Ga₄KNi₂ (space group P3̄m1)
functional: ML-r²SCAN
lateral contraction ratio ν: 0.255

Au₄BaO₇ (space group Pmn2₁), H interstitial, in the growth that favours it most
functional: ML-r2SCAN with HSE06 band edges
remark: further charges may be stable
defect formation energy ΔHD,q (q = -1, EF = EV): 3.61 eV

La2MnRh4Ge3 (space group P-4m2)
functional: ML-r²SCAN
product of resistivity and mean free path: 28.3 ×10⁻¹⁶ Ω m²

AlIrMg₂Ni₄ (space group Amm2)
functional: ML-r²SCAN
bulk-to-shear modulus ratio: 2.23

CaB₂O₄ (calcium metaborate) (space group P4̄2₁c), at 300 K
functional: ML-r²SCAN
50% thermal conductivity accumulation frequency: 114 cm⁻¹

Cu₂La (space group Fd3̄m)
functional: ML-r²SCAN
lowest plasmon frequency: 11.9 eV

InPd₂Sn₂ (space group P6₃/mmc)
functional: ML-r²SCAN
bulk-to-shear modulus ratio: 3.17

Ir₂S₃ (diiridium trisulfide) (space group Pbam)
functional: ML-r2SCAN+rVV10 shifted to the HSE06 gap
lowest photon energy with direct absorption coefficient α_dir ≥ 10 μm⁻¹: 2.23 eV

ReCd (space group P4/nmm)
functional: ML-r²SCAN
mean atomic volume: 17.9 Å^3/atom

CaGaSiO4F (space group C2/c), F vacancy
functional: ML-r2SCAN with HSE06 band edges
remark: further charges may be stable
(−/0) CTL below the CBM: 1.36 eV

La₂PdSn₂ (space group C2/m)
functional: ML-r²SCAN
ρλ product along the least favorable axis: 62 ×10⁻¹⁶ Ω m²

CaCu5 (space group I4/mmm)
functional: ML-r²SCAN
absorption cross section per particle volume (C_abs/V) for a small sphere immersed in water, 400 to 700 nm: 26.2 μm²/μm³